Estimates, from a fitted model

Columns: ML-estimated Debye temperature θ_D [K]; ML-estimated total thermal conductivity [W/(m K)]; ML-estimated highest Γ-point phonon frequency [cm⁻¹]; ML-estimated linear thermal expansion coefficient [10⁻⁶/K]
EuPtBi2 | 146, 10.0, 137, 14.7
Co5Si3 | 522, 12.8, 441, 12.0
EuCo2N2 | 353, 12.5, 584, 12.4
Li4H6Ru (R-3c) | 544, 2.92, 1482, 28.9
Cu5As4O15 | 372, 4.02, 941, 10.2
SrAl₀.₂₆Ga₀.₇₄Ge | 274, 10.8, 322, 16.2
VB6 | 1091, 41.3, 1108, 6.1
La₂Li₁₈Si₁₇ | 538, 2.33, 512, 18.0
OsDy₃ | 179, 2.60, 169, 9.7
SmBiTe | 195, 12.5, 143, 14.5
CoGa₃Nb₅ | 389, 12.5, 305, 9.3
YMnB4 | 841, 16.0, 892, 7.9
NaAl13 | 431, 68, 343, 20.3
CoSiSb | 432, 14.9, 373, 9.7
K3LaP2S7.9O0.1 | 217, 0.78, 634, 24.2
Ba₀.₉₃Sr₀.₀₇Sb₃ (R3̄m) | 173, 1.34, 175, 15.5
Cu₄RbSe₃ | 193, 2.07, 215, 32.5
Sc3V2Si6 | 612, 7.0, 462, 10.9
Sb7B3 | 272, 15.7, 527, 9.4
Mn₂.₆₆Pt₄.₂₅Se₀.₇₅B₂ | 247, 6.7, 575, 10.0
GeP₂ (germanium diphosphide) | 346, 13.1, 427, 13.3
AlB | 745, 179, 809, 12.0
LuAlCu4 | 313, 35.5, 322, 14.5
Pt₃C₈Cl₈ | 150, 2.93, 1776, 24.9